Surrogate-model predictions

monoclinic HfO2 in P21/c, complex of a single Ag atom replacing Hf and Si on the O sublattice at nearest-neighbour separation by surrogate HSE06 → binding energy (positive if they attract) (Ag_Hf(-3) + Si_O(-2) → Ag_Hf–Si_O(-5)) -0.45 eV
bixbyite Sc2O3, nearest-neighbour pair of Na substituting for Sc and the Cl_O substitutional defect by estimated HSE06 → association energy for Cl_O(+1) + Na_Sc(-2) → Cl_O–Na_Sc(-1) 1.15 eV
4H-SiC in P63mc, silicon substituting for carbon next to tellurium at a carbon site by estimated HSE06 → energy lowering upon pairing, Si_C(0) + Te_C(0) → Si_C–Te_C(0) 0.03 eV
Si2N2O in Cmc21, W on Si's site next to a vacancy of O by surrogate HSE06 (remark: shallow levels aren't counted) → transition level above valence band (+1/0) 3.07 eV
CdTe, Cd-site Ti with an adjacent Cd vacancy in charge state -2, zinc-blende by ML-predicted r2SCAN → rate-limiting migration barrier 1.38 eV
zinc-blende GaAs, interstitial Fe beside a Cd atom occupying a Ga site by ML-predicted HSE06 → E_B (neutral) 1.22 eV
InGaZnO4 in P2/m, P at a site normally held by Zn paired with Y on the Zn sublattice at nearest-neighbour distance, an ordered alloy by ML-predicted HSE06 (remark: shallow levels aren't counted) → +2/+1 thermodynamic level below the CBM 0 eV
zincite (ZnO), Zn monovacancy in the first coordination shell of one Sc atom in place of a host Zn atom by estimated HSE06 (remark: shallow levels aren't counted) → transition level for 0/-1 relative to the VBM 0.69 eV
Al2O3 in R-3c, Mn_i carrying total charge +4, corundum by ML-predicted r2SCAN → diffusion barrier 3.65 eV
hexagonal La2O3, As substituting for O and C occupying one O site on neighbouring sites by ML-predicted HSE06 (remark: shallow levels aren't counted) → +8/+7 ionization level above the VBM 0.94 eV
ceria (CeO2), C on the O sublattice and one Na atom in an interstitial position side by side by ML-predicted HSE06 (remark: shallow levels aren't counted) → (+1/0) level measured from the valence band maximum 2.45 eV
litharge-type SnO, -1 state of interstitial As atoms by surrogate r2SCAN → activation energy for migration 0.91 eV
β-Si3N4, 1NN complex of the Be_Si substitutional defect with the I-on-N substitution by estimated HSE06 → binding energy (positive if they attract) (between neutral defects) 8.86 eV
α-quartz SiO2 in P3221, Al_Si substitution next to Zn at a Si site by ML-estimated HSE06 (remark: shallow levels aren't counted) → -1/-2 thermodynamic level below the CBM 4.92 eV
Ga2O3 in C2/m, P interstitial in charge state -1, β-phase by ML-r2SCAN → migration barrier 0.88 eV
α-GaN, nearest-neighbour configuration of C at a site normally held by Ga and interstitial K by ML-estimated HSE06 (remark: shallow levels aren't counted) → ε(+2/0) referenced to the valence band edge 2.81 eV
fcc Al, O interstitial by ML-estimated r2SCAN → migration enthalpy 0.88 eV
rock-salt MgO, nearest-neighbor pair of Nb replacing a Mg atom and La substituting for Mg by surrogate HSE06 (remark: shallow levels aren't counted) → (+3/+2) level measured from the valence band maximum 3.22 eV
BN in F-43m, Lu_B-V_B pair, q = -3, zinc-blende by ML-r2SCAN → migration barrier 3.6 eV
tetragonal SrTiO3, Fe substituting for Ti next to Sn on the Ti site by surrogate HSE06 (remark: shallow levels aren't counted) → ε(+1/-1) above the valence band maximum 0.88 eV
hafnon, HfSiO4, one Mg atom in place of a host Hf atom paired with a single Sn atom replacing Si at nearest-neighbour distance by ML-predicted HSE06 → energy gain upon Mg_Hf(+1) + Sn_Si(0) → Mg_Hf–Sn_Si(+1) 0.57 eV
rhombohedral LaAlO3, As occupying one La site and the O monovacancy on neighbouring sites by ML-predicted HSE06 → binding energy with pair and constituents neutral 1.39 eV
SnO2, C_i, q = 0, rutile by estimated r2SCAN → diffusion barrier 1.69 eV
germanium, N on Ge's site next to interstitial Mn by ML-HSE06 (remark: shallow levels aren't counted) → transition level above valence band (+1/0) 0.27 eV
zinc-blende InP in F-43m, complex of a single As atom replacing In and the Cd-on-In substitution at nearest-neighbour separation by ML-predicted HSE06 → defect-pair binding energy for As_In(+1) + Cd_In(-1) → As_In–Cd_In(0) 0.37 eV
wurtzite AlN, substitutional As on the N site and a single Fe atom replacing Al side by side by ML-predicted HSE06 → binding energy with pair and constituents neutral 0.54 eV
silicon, Zr(Si) diffusing via V(Si) in charge state -1 by estimated HSE06 → kinetic barrier to long-range diffusion 2.26 eV
monoclinic ZrO2 in P21/c, nearest-neighbor pair of zinc on the zirconium site and arsenic in place of one oxygen atom by ML-predicted HSE06 (remark: shallow levels aren't counted) → -2/-3 thermodynamic level (from VBM) 3.14 eV
MoS2 in P63/mmc, diffusing Y interstitials carrying total charge +3, bulk 2H by ML-estimated r2SCAN → migration barrier 1.52 eV
WS2, Sr_int, q = +2, bulk 2H by ML-predicted r2SCAN → migration barrier 1.57 eV
quartz-type GeO2, W on Ge's site next to interstitial Na by estimated HSE06 (remark: shallow levels aren't counted) → transition level above valence band (+2/+1) 2.69 eV
HfZrO4 in Pc, extra O atom between lattice sites adjacent to a vacancy left by a missing Zr atom, an ordered alloy by ML-predicted HSE06 → reaction energy gain for v_Zr(-4) + O_i(0) → v_Zr–O_i(-4) 1.28 eV